Estimates, from a fitted model

Columns: ML-estimated band gap energy [electronvolts]; ML-estimated dielectric constant
AsClO5Sn3 is 2.7 17.6
Ag2GeMgS4 (I222) is 2.7 8.1
Cs2AgBi0.37Sb0.63I6 is 1.7 14.2
C2O is 3.2 3.21
MgTe0.89Se0.11 (P4/nmm) is 3.3 7.8
AlN0.9995S0.0005 is 6.1 8.5
Cs2LiErCl6 is 7.6 8.2
CdO3Zr is 4.3 19.8